Estimates from a network trained on simulations for materials that may not exist.

ML-r2SCAN+rVV10 gives monolayer BiOBr/AuIn2 (111) an unrelaxed interfacial cleavage energy of 0.28 J/m^2. ML-r2SCAN+rVV10 gives monolayer h-BN/Co (0001) an unrelaxed interfacial cleavage energy of 0.86 J/m^2. ML-r2SCAN+rVV10 predicts that monolayer InSe on HfN(100) has an unrelaxed interfacial cleavage energy of 2.21 J/m^2. ML-r2SCAN+rVV10 predicts that monolayer SnS on Rh(111) has an unrelaxed interfacial cleavage energy of 2.05 J/m^2. ML-r2SCAN+rVV10 gives monolayer PbI2/Rh (110) an unrelaxed interfacial cleavage energy of 1.74 J/m^2. ML-r2SCAN+rVV10 gives monolayer PtTe2/Nb (110) an unrelaxed interfacial cleavage energy of 2.02 J/m^2. ML-r2SCAN+rVV10 gives monolayer WSSe (S side down)/Co (0001) an unrelaxed interfacial cleavage energy of 1.12 J/m^2. ML-r2SCAN+rVV10 gives monolayer BiOI/graphite an unrelaxed interfacial cleavage energy of 0.26 J/m^2. ML-r2SCAN+rVV10 gives monolayer MoSe2/Cu (100) an unrelaxed interfacial cleavage energy of 0.99 J/m^2. ML-r2SCAN+rVV10 predicts that monolayer SnS/Ru (11-20) has an unrelaxed interfacial cleavage energy of 4.32 J/m^2. ML-r2SCAN+rVV10 predicts that monolayer HfSe2 on Ti(0001) has an unrelaxed interfacial cleavage energy of 2.32 J/m^2. ML-r2SCAN+rVV10 gives monolayer WSSe (Se side down) on Td-WTe2 an unrelaxed interfacial cleavage energy of 0.27 J/m^2. ML-r2SCAN+rVV10 predicts that monolayer GaTe/Hf (0001) has an unrelaxed interfacial cleavage energy of 1.83 J/m^2. ML-r2SCAN+rVV10 gives monolayer α-In2Se3 (octahedral In down)/Ru (0001) an unrelaxed interfacial cleavage energy of 2.13 J/m^2. ML-r2SCAN+rVV10 gives monolayer GaTe/ZrC (100) an unrelaxed interfacial cleavage energy of 0.44 J/m^2. ML-r2SCAN+rVV10 predicts that monolayer InSe/Pb (100) has an unrelaxed interfacial cleavage energy of 0.30 J/m^2. ML-r2SCAN+rVV10 gives monolayer MoSi2N4 on Cu(110) an unrelaxed interfacial cleavage energy of 0.52 J/m^2. ML-r2SCAN+rVV10 gives monolayer WSSe (Se side down) on Ir(100) an unrelaxed interfacial cleavage energy of 1.41 J/m^2. ML-r2SCAN+rVV10 predicts that monolayer BiOBr/In (001) has an unrelaxed interfacial cleavage energy of 0.29 J/m^2. ML-r2SCAN+rVV10 gives monolayer ZrSe2/TiTe2 an unrelaxed interfacial cleavage energy of 0.27 J/m^2. ML-r2SCAN+rVV10 gives monolayer SnSe/Ag (110) an unrelaxed interfacial cleavage energy of 0.95 J/m^2. ML-r2SCAN+rVV10 gives monolayer ZrSe3/NbSe2 an unrelaxed interfacial cleavage energy of 0.30 J/m^2. ML-r2SCAN+rVV10 gives monolayer WSSe (S side down)/Al (110) an unrelaxed interfacial cleavage energy of 0.59 J/m^2. ML-r2SCAN+rVV10 gives monolayer MoSi2N4/Fe (100) an unrelaxed interfacial cleavage energy of 0.50 J/m^2.